Machine-learning estimates, not calculations

{"compound": "SiO2", "space_group": "P3221", "system": "Cr atom at an interstitial site with charge +3, α-quartz", "method": "ML-estimated r2SCAN", "migration barrier [eV]": 0.57}
{"compound": "2H-MoS2", "system": "substitutional Mg on the Mo site in the first coordination shell of substitutional Hf on the Mo site", "method": "ML-HSE06", "remark": "shallow levels aren't counted", "position of the 0/-1 level above the VBM [eV]": 0.04}
{"compound": "2H-WS2", "system": "Ti on W's site next to interstitial N", "method": "ML-predicted HSE06", "remark": "shallow levels aren't counted", "E(0/-1) − E_VBM [eV]": 0.37}
{"compound": "alpha-Al2O3", "space_group": "R-3c", "system": "nearest-neighbour pair of Ga occupying one Al site and one Co atom in an interstitial position", "method": "estimated HSE06", "binding energy (attraction positive) for Ga_Al(0) + Co_i(0) → Ga_Al–Co_i(0) [eV]": 0.57}